trigonal Cd<sub>3</sub>O<sub>2</sub>(SO<sub>4</sub>) (P3<sub>1</sub>21) by ML-r²SCAN+rVV10 → hole effective mass along the c axis 2.78 m0
tetragonal ordered SrTe<sub>0.8</sub>S<sub>0.2</sub> (I4/mmm) by ML-r²SCAN+rVV10 → hole effective mass along the c axis 1.89 m0
orthorhombic ordered Cs<sub>0.8</sub>K<sub>0.2</sub>Cl (Immm) by ML-r²SCAN+rVV10 → hole effective mass along the c axis 6.7 m0
tetragonal Ga<sub>2</sub>SbSn (I-42d) by ML-r²SCAN+rVV10 → hole effective mass along the c axis 0.46 m0
trigonal K<sub>2</sub>GdScS<sub>4</sub> (P-3m1) by ML-r²SCAN+rVV10 → hole effective mass along the c axis 8.0 m0
LiTa2Ga3Cu2O12 (C2/c) by ML-DFT (r2SCAN) → hole effective mass along the c axis 8.4 m0
RbBiBe2H8 (P21) by ML-DFT (r2SCAN) → hole effective mass along the c axis 1.78 m0
orthorhombic NdN<sub>5</sub>O<sub>14</sub> (Pmna) by ML-DFT (r2SCAN) → hole effective mass along the c axis 14.2 m0